# Output of a DFT surrogate for possibly hypothetical materials (not simulated directly)

crystal; symmetry; case; theory; remark; result
Cu(111)/monolayer MoSi2N4; -; -; ML-r2SCAN+rVV10 with HSE06 band edges; this method failed a lab check; electron barrier 0.60 eV
TiWTc2 intermetallic; #225; -; ML-GGA-PBEsol; -; resistivity at 300 K 8.8 μΩ cm
Ca2VSbO6; P21/c; -; ML-r2SCAN meta-GGA; -; static dielectric constant 17.3
Mg6Pt13Ga4 intermetallic; #229; -; ML-r2SCAN meta-GGA; without LO-TO splitting; highest zone-center phonon frequency 289 cm⁻¹
Ta3V on a-Al2O3; -; -; ML-r2SCAN meta-GGA; a learned potential made the glass; unrelaxed work of separation 3.13 J/m²
Zr2Au2GaBi intermetallic; #122; bismuth vacancy; ML-DD-RSH-CAM; further charges may be stable; transition level above valence band (0/-1) 0.49 eV
WMoSe2S2; #187; interstitial hydrogen; ML-r2SCAN+rVV10 with HSE06 band edges; further charges may be stable; transition level above valence band (+1/0) 1.12 eV
VAl3 intermetallic; #221; -; ML-r2SCAN meta-GGA; without LO-TO splitting; highest zone-center phonon frequency 359 cm⁻¹
interface of In0.125Ga0.875As0.25Sb0.75 with In0.4375Al0.4375Ga0.125Sb on In0.5Ga0.5Sb(001); -; -; ML-HSE06 + spin-orbit coupling; this method failed a lab check; hole barrier from the first layer into the second 0.29 eV
rhombohedral BaGeF6(10-10) on a cubic BN(110) substrate; -; -; ML-r2SCAN+rVV10 with HSE06 band edges; -; valence offset (film less substrate) -4.07 eV
amorphous Si44Al30P14Zn12 oxide; -; -; ML-r2SCAN+rVV10; a learned potential made the glass; Young's modulus 72 GPa
SrBi4Ge4O15; #36; -; ML-r2SCAN meta-GGA; -; mean electron effective mass 0.88 electron masses